PrCu2Si2C (space group P4/mmm); ML-GGA-PBEsol; ΔH<sub>f</sub> -0.4 eV atom⁻¹
TlSmMo<sub>2</sub>O<sub>8</sub>(1 1 0) slab (space group #60); an ML model of the study of adsorption in HSE06 (starting from r2SCAN's structures); HSE06 ΔE<sub>ads</sub>(H) 0.6 eV
AgAlSe<sub>2</sub>(103)/K<sub>2</sub>Pt(111) junction; ML-r2SCAN+rVV10 (remark: this method failed a lab check); work of interfacial separation 0.7 J/m²
C<sub>14</sub>H<sub>13</sub>Br<sub>3</sub>Al<sub>4</sub>S<sub>2</sub> (space group #2); ML-r2SCAN+rVV10; valence-band hole effective mass 7 m0
Sc<sub>4</sub>AgCo<sub>3</sub>(1 1 0) slab (space group #123); ML-r²SCAN; vacuum work function 3.9 eV
BiYTe<sub>3</sub>(11-20) slab (space group #160); an ML model of the study of adsorption in HSE06+D4 (starting from r2SCAN's structures); E<sub>ads</sub> of CO (HSE06+D4) -0.7 eV
amorphous CaBr<sub>2</sub>/4H-SiC; ML-r2SCAN with hybrid band edges (remark: a learned potential made the glass; this method failed a lab check); CBM of the insulator relative to the semiconductor 1.1 eV
LaZn<sub>5</sub> contact to InGaAs<sub>2</sub>(001); ML-r2SCAN with HSE06 band edges (remark: this method failed a lab check); Schottky barrier height for electrons -0.3 eV
amorphous La<sub>0.59</sub>Si<sub>0.41</sub>O<sub>1.097</sub>N<sub>0.406</sub>; ML-r²SCAN (remark: a learned potential made the glass); ΔE<sub>form</sub> -2.9 eV atom⁻¹
LaRh<sub>4</sub>In<sub>6</sub> (space group #121); ML-r²SCAN; incompressibility 106 GPa
La<sub>2</sub>O<sub>2</sub>S (space group #58), S vacancy (V<sub>S</sub>); ML-r2SCAN with HSE06 band edges (remark: further charges may be stable); charge-state transition level (+/0) referenced to the VBM 3.2 eV
NiSb<sub>2</sub> contact to GaN(000-1); ML-r²SCAN; areal energy density of the interface 1.6 J/m²
SrHf0.75Ti0.25O3/LaAl0.25Lu0.75O3 on LaInO3(001); an ML model of a dielectric-dependent hybrid + spin-orbit coupling (remark: this method failed a lab check); VBM of the first layer relative to the second layer -0.6 eV
PtGe<sub>2</sub>(010)/Ca<sub>2</sub>Al<sub>2</sub>O<sub>5</sub>(010) junction; ML-r2SCAN+rVV10 (remark: this method failed a lab check); work of interfacial separation 1.2 J/m²
Ag2MgSiTe4 (space group Pc), (011) surface; ML-r2SCAN+rVV10; IP 5.4 eV
NaBa2US5 (space group Cmc21); ML-r²SCAN; electron effective mass 10 m0